{"formula": "NAu3Ti8", "sg": "Pm-3m", "case": "Ti migration by the interstitial mechanism, path: the easiest", "xc": "ML-r2SCAN on a learned potential's paths", "migration barrier [eV]": 0.5}